Q: What does ML-DFT (r2SCAN) give for Cs3Cu5O4 (P21/c)?
A: The effective hole mass is 7.4 m_0.

Task: estimate the ML-r2SCAN+rVV10 result for C3H10ClN3O (P-1).
Answer: effective hole mass 8.0 m_0

Task: estimate the ML-DFT (r2SCAN) result for Sr3Lu2Mo6PdO22 (C2/c).
Answer: effective hole mass 9.1 m_0

Task: estimate the ML-r2SCAN+rVV10, averaged at 300 K result for NaC3O3 (Fddd).
Answer: mean hole effective mass mh* 3.15 m_0

Q: What does ML-r2SCAN+rVV10 give for Bi2SeS2 (Immm)?
A: The effective hole mass is 0.283 m_0.

Q: What does ML-DFT (r2SCAN) give for Li4Hf9O20 (C2)?
A: The effective hole mass is 6.6 m_0.

Task: estimate the ML-r2SCAN+rVV10 result for Ca5Sn5Ge2Br24 (C2/m).
Answer: effective hole mass 1.73 m_0

Task: estimate the ML-r2SCAN+U result for RbCrF6 (R-3).
Answer: effective hole mass 16.9 m_0

Task: estimate the ML-r2SCAN+rVV10 result for Fr2Cs4Pb3Br12 (Cmcm).
Answer: effective hole mass 0.42 m_0

Q: What does ML-DFT (r2SCAN) give for AcBiO3 (C2/c)?
A: The effective hole mass is 5.0 m_0.

Task: estimate the ML-r2SCAN+rVV10 result for C8H24As2O4S (P42/nmc).
Answer: effective hole mass 12.5 m_0

Q: What does ML-r2SCAN+rVV10 give for Rb3TiSe3 (C2/m)?
A: The effective hole mass is 13.7 m_0.

Q: What does ML-r2SCAN+U+rVV10 give for CaMg7Ni16O32 (I-42m)?
A: The effective hole mass is 3.3 m_0.

Q: What does ML-r2SCAN+U give for SrV2F6 (P-31m)?
A: The effective hole mass is 27.3 m_0.

Task: estimate the ML-r2SCAN+U result for CaCo3Mg2F8(FH)2 (R-3m).
Answer: effective hole mass 23.2 m_0

Task: estimate the ML-DFT (r2SCAN) result for HfTh2U2Sn3O16 (P-1).
Answer: effective hole mass 3.6 m_0

Task: estimate the ML-r2SCAN+rVV10 result for C6Sc4Ag2N2O5 (P21/c).
Answer: effective hole mass 1.48 m_0

Q: What does ML-r2SCAN+U give for Ba2HfMoF12 (P63/mmc)?
A: The effective hole mass is 24.0 m_0.

Q: What does ML-DFT (r2SCAN) give for Hg2MoO3(SO3) (Pbcm)?
A: The effective hole mass is 1.38 m_0.

Task: estimate the ML-DFT (r2SCAN) result for SrPdBr6 (R-3).
Answer: effective hole mass 2.85 m_0

Task: estimate the ML-r2SCAN+rVV10 result for Ca3BiP (P6/mmm).
Answer: effective hole mass 0.303 m_0

Q: What does ML-r2SCAN+rVV10 give for ZnAlGaSe4 (I-4)?
A: The effective hole mass is 0.88 m_0.

Q: What does ML-DFT (r2SCAN) give for BiRuF7 (R3m)?
A: The effective hole mass is 12.7 m_0.

Q: What does ML-r2SCAN+rVV10 give for Si4H10N10O8P2Zn3 (C2/c)?
A: The effective hole mass is 5.5 m_0.